ML estimates for materials that may not exist:

amorphous Hf65P35 oxide by ML-r2SCAN+rVV10 (remark: a learned potential made the glass) -> formation energy E_f -3.3 eV per atom
InxGa1−xN (x = 0.125)/AlxGa1−xN (x = 0.25) heterojunction on Al0.1875Ga0.8125N(0001) by ML-HSE06 + spin-orbit coupling (remark: this method failed a lab check) -> barrier height for electrons going from In0.125Ga0.875N to Al0.25Ga0.75N 0.7 eV